Surrogate-model predictions

{"compound": "hafnon (hafnium(IV) silicate)", "system": "Ag_Hf-Br_O complex", "method": "surrogate HSE06", "remark": "shallow levels aren't counted", "transition level above valence band (-1/-2) [eV]": 2.06}
{"compound": "zinc-blende SiGe", "space_group": "F-43m", "system": "Cu_Si-V_Ge complex, ordered alloy", "method": "ML-HSE06", "binding energy (positive if they attract) (Cu_Si(0) + v_Ge(0) → Cu_Si–v_Ge(0)) [eV]": 1.69}
{"compound": "HfO2", "space_group": "Pca21", "system": "Ni on Hf's site next to interstitial F", "method": "estimated HSE06", "binding energy (positive if they attract) (Ni_Hf(0) + F_i(0) → Ni_Hf–F_i(0)) [eV]": 1.04}
{"compound": "tetragonal rutile tin(IV) oxide", "system": "Mn_Sn-Te_O complex", "method": "estimated HSE06", "remark": "shallow levels aren't counted", "transition level above valence band (+5/+3) [eV]": 0.85}
{"compound": "monoclinic hafnium zirconate (HfZrO4)", "space_group": "Pc", "system": "Y_Zr-Cr_i complex, ordered alloy", "method": "ML-HSE06", "remark": "shallow levels aren't counted", "transition level above valence band (0/-1) [eV]": 3.94}
{"compound": "3C-SiC", "space_group": "F-43m", "system": "B on Si's site next to In on C's site", "method": "estimated HSE06", "remark": "shallow levels aren't counted", "transition level above valence band (+2/+1) [eV]": 0.14}
{"compound": "gallium monophosphide (GaP)", "system": "Sb_Ga-Te_P complex", "method": "estimated HSE06", "binding energy (positive if they attract) (Sb_Ga(0) + Te_P(+1) → Sb_Ga–Te_P(+1)) [eV]": 0.24}
{"compound": "α-aluminum(III) oxide", "system": "Mg_Al-Sc_Al complex", "method": "ML-predicted HSE06", "remark": "shallow levels aren't counted", "transition level above valence band (+2/+1) [eV]": 0.04}
{"compound": "alpha-quartz germanium(IV) oxide", "system": "C_Ge-S_O complex", "method": "estimated HSE06", "binding energy (positive if they attract) (Fermi level at the conduction band's bottom) [eV]": 0.92}
{"compound": "zinc-blende GaAs", "space_group": "F-43m", "system": "vacancy of As next to interstitial Li", "method": "ML-HSE06", "binding energy (positive if they attract) (v_As(-1) + Li_i(+1) → v_As–Li_i(0)) [eV]": 0.77}
{"compound": "C-type yttrium sesquioxide", "system": "Ti_Y-Be_i complex", "method": "ML-predicted HSE06", "binding energy (positive if they attract) (between neutral defects) [eV]": 0.6}
{"compound": "aluminium nitride (AlN)", "system": "Ti_Al-Na_i complex", "method": "ML-predicted HSE06", "binding energy (positive if they attract) (Ti_Al(-1) + Na_i(+1) + e⁻ → Ti_Al–Na_i(-1)) [eV]": 1.21}
{"compound": "gallium mononitride (GaN)", "system": "Fe hopping between interstitial positions, net charge 0", "method": "ML-estimated HSE06", "migration barrier [eV]": 0.92}
{"compound": "cubic carbon (C)", "space_group": "Fd-3m", "system": "As_C-Zr_C complex", "method": "ML-estimated HSE06", "binding energy (positive if they attract) (Fermi level at the valence band's top) [eV]": -1.14}
{"compound": "elemental silicon (Si)", "system": "B_Si-Pd_Si complex", "method": "ML-HSE06", "binding energy (positive if they attract) (B_Si(-1) + Pd_Si(+2) → B_Si–Pd_Si(+1)) [eV]": 0.71}
{"compound": "hexagonal lanthanum sesquioxide", "space_group": "P-3m1", "system": "Cd_La-C_i complex", "method": "surrogate HSE06", "binding energy (positive if they attract) (Cd_La(-1) + C_i(-2) → Cd_La–C_i(-3)) [eV]": 0.44}